{"compound": "AuSn(10-10)/IrO2(110) interface", "method": "ML-r2SCAN+rVV10", "junction contact potential [eV]": -1.8}
{"compound": "Al(110)/ThP(100) interface, lattice match 2", "method": "ML-r2SCAN+rVV10", "junction contact potential [eV]": 1.3}
{"compound": "Bi(01-12)/Ta(100) interface, lattice match 2", "method": "ML-r2SCAN+rVV10", "junction contact potential [eV]": 0.2}
{"compound": "Ag3Sn(100)/Pd16S7(110) interface", "method": "ML-r2SCAN+rVV10", "junction contact potential [eV]": -0.4}